Machine-learning estimates, not calculations

## cubic SrHg(110) on an orthorhombic RuB2(001) substrate
surrogate r2SCAN+rVV10 results
ideal work of separation: 2.25 J m-2

## cubic Ir3Ge7(100) on a tetragonal CuAu(001) substrate
surrogate r2SCAN+rVV10 results
ideal work of separation: 3.03 J m-2